BePb2GeS4 (120) surface (Pmn2_1) by ML-DFT (r2SCAN) => tensile surface stress τ averaged over in-plane directions 0.16 N/m
CuZrGe2 (100) surface (P4/nmm) by ML-DFT (r2SCAN) => tensile surface stress τ averaged over in-plane directions 1.07 N/m